LaWOSe2 (space group C2/m)
functional: ML-r2SCAN
remark: without LO-TO splitting
highest optical phonon frequency at Γ: 517 cm^-1

InGe3N5 (space group Pna21)
functional: ML-r2SCAN
remark: without LO-TO splitting
highest optical phonon frequency at Γ: 955 cm^-1